According to an ML model of a dielectric-dependent hybrid + SOC, the BaZrO3/Ba0.5Ca0.5Zr0.25Hf0.75O3 interface, (001) orientation, at the in-plane lattice constant of SrSnO3 (remark: this method failed a lab check) has a valence-band offset (BaZrO3 minus Ba0.5Ca0.5Zr0.25Hf0.75O3) of 0.12 eV. At the ML-r2SCAN+rVV10 level, CsLiZnCl4 (space group P21/m) shows a hole effective mass m_h* of 1.92 m_0.